Estimates for ideal, clean interfaces

We ran ML-predicted r²SCAN+rVV10 on cobalt aluminide (110) deposited on yttrium tantalate (010) (remark: this method failed a lab check: a work of adhesion's change between two substrates) and found that its interface separation energy is 0.83 J/m2. When hexagonal LaZn$_5$(10$\bar{1}$0) covered by cubic hafnium dodecaboride (100) is calculated with ML-predicted r²SCAN+rVV10, the work of separation per unit area is 3.18 J/m2. When CsCl-type TmTl(111) covered by cubic TiIr$_3$(100) is calculated with ML-predicted r²SCAN+rVV10, the work of separation per unit area is 3.65 J/m2. When P42/mnm TaO2(110) on Pnma BiF3(100) is calculated with ML-predicted r²SCAN+rVV10 (remark: this method failed a lab check: work of separation), the work of separation per unit area is 1.54 J/m2. When yttrium(0001) deposited on Mo-terminated trimolybdenum silicide (110) is calculated with ML-predicted r²SCAN+rVV10 (remark: this method has passed no lab check, and failed one on pairs that react), the interface separation energy is 3.48 J/m2. We ran ML-predicted r²SCAN+rVV10 on Fm-3m Li2Te(110) on Ibam Ba2ZnAs2(010) and found that its work of separation per unit area is 0.51 J/m2. When Ir(001) on Sr-ended SrHfO3(101) (orthorhombic perovskite structure) is calculated with ML-predicted r²SCAN+rVV10 (remark: this method failed a lab check: a work of adhesion's change between two substrates), the interface separation energy is 1.36 J/m2. We ran ML-predicted r²SCAN+rVV10 on antifluorite lithium oxide (111) covered by trigonal BaMg$_2$Sb$_2$(0001) and found that its work of separation per unit area is 0.62 J/m2. When orthorhombic strontium pyroniobate (010) covered by trigonal silver subfluoride (10$\bar{1}$0) is calculated with ML-predicted r²SCAN+rVV10 (remark: this method failed a lab check: work of separation), the work of separation per unit area is 0.92 J/m2. We ran ML-predicted r²SCAN+rVV10 on orthorhombic PdP$_2$O$_6$(010) covered by CsCl-type LiTl(111) (remark: this method failed a lab check: work of separation) and found that its work of separation per unit area is 1.41 J/m2. When tetragonal cadmium diarsenide (110) covered by hexagonal technetium(0001) is calculated with ML-predicted r²SCAN+rVV10 (remark: this method failed a lab check: work of separation), the work of separation per unit area is 2.53 J/m2. We ran ML-predicted r²SCAN+rVV10 on rock-salt neodymium monosulfide (100) covered by tetragonal molybdenum disilicide (001) and found that its work of separation per unit area is 1.72 J/m2. When CuZn(110) deposited on tantalum disilicide (10$\bar{1}$1) is calculated with ML-predicted r²SCAN+rVV10 (remark: this method has passed no lab check, and failed one on pairs that react), the interface separation energy is 2.8 J/m2. When cubic barium zirconate (110) covered by half-Heusler lithium zinc nitride (110) is calculated with ML-predicted r²SCAN+rVV10, the work of separation per unit area is 1.47 J/m2. When perovskite potassium magnesium hydride (100) covered by rhombohedral lithium cobalt oxide (10$\bar{1}$4) is calculated with ML-predicted r²SCAN+rVV10, the work of separation per unit area is 0.84 J/m2. We ran ML-predicted r²SCAN+rVV10 on Pm-3m NiAl(110) on Pmmn TaNi3(001) and found that its work of separation per unit area is 4.02 J/m2. When bcc potassium(110) covered by CsCl-type NdCd(100) is calculated with ML-predicted r²SCAN+rVV10, the work of separation per unit area is 0.7 J/m2. When tetragonal AlInP$_2$(100) [zincblende (110)] covered by tetragonal MnPd(110) is calculated with ML-predicted r²SCAN+rVV10 (remark: this method failed a lab check: work of separation), the work of separation per unit area is 1.93 J/m2. We ran ML-predicted r²SCAN+rVV10 on rhombohedral Ga$_3$PO$_7$(11$\bar{2}$0) covered by hexagonal ruthenium(10$\bar{1}$0) (remark: this method failed a lab check: work of separation) and found that its work of separation per unit area is 2.4 J/m2. We ran ML-predicted r²SCAN+rVV10 on orthorhombic Gd$_3$NbO$_7$(010) covered by monoclinic tantalum diantimonide (001) (remark: this method failed a lab check: work of separation) and found that its work of separation per unit area is 1.36 J/m2. When Fddd TiSi2(010) on P63/mmc Pm(0001) is calculated with ML-predicted r²SCAN+rVV10, the work of separation per unit area is 2.67 J/m2. When cubic LiZn(111) covered by tetragonal CoPt(001) is calculated with ML-predicted r²SCAN+rVV10, the work of separation per unit area is 3.28 J/m2. When orthorhombic Ir$_2$Si(100) covered by hexagonal YCu$_5$(10$\bar{1}$0) is calculated with ML-predicted r²SCAN+rVV10, the work of separation per unit area is 4.41 J/m2. When yttrium(0001) deposited on ditantalum boride (101) is calculated with ML-predicted r²SCAN+rVV10 (remark: this method has passed no lab check, and failed one on pairs that react), the interface separation energy is 3.26 J/m2. When CuAu(101) deposited on N-terminated Ti$_3$AlN(001) is calculated with ML-predicted r²SCAN+rVV10 (remark: this method has passed no lab check, and failed one on pairs that react), the interface separation energy is 2.47 J/m2. We ran ML-predicted r²SCAN+rVV10 on Fm-3m Rh2P(111) on C2/m AlNbO4(110) (remark: this method failed a lab check: work of separation) and found that its work of separation per unit area is 0.9 J/m2. We ran ML-predicted r²SCAN+rVV10 on P4/mmm CuAu(001) on I-42d CuGaTe2(110) (remark: this method failed a lab check: work of separation) and found that its work of separation per unit area is 1.66 J/m2. When wurtz-stannite AgCd$_2$GaS$_4$(100) covered by hexagonal LaZn$_5$(10$\bar{1}$0) is calculated with ML-predicted r²SCAN+rVV10 (remark: this method failed a lab check: work of separation), the work of separation per unit area is 1.56 J/m2. When Pmmn CuTe(001) on Pmn21 Cu2MgSiSe4(010) is calculated with ML-predicted r²SCAN+rVV10 (remark: this method failed a lab check: work of separation), the work of separation per unit area is 0.29 J/m2. We ran ML-predicted r²SCAN+rVV10 on cation-ordered rock-salt lithium orthoniobate (110) covered by fcc palladium(111) (remark: this method failed a lab check: work of separation) and found that its work of separation per unit area is 0.95 J/m2. We ran ML-predicted r²SCAN+rVV10 on cubic dysprosium dihydride (110) covered by tetragonal titanium aluminide (001) and found that its work of separation per unit area is 2.13 J/m2. When orthorhombic ruthenium diarsenide (010) covered by rhombohedral strontium cyanamide (11$\bar{2}$0) is calculated with ML-predicted r²SCAN+rVV10, the work of separation per unit area is 0.78 J/m2.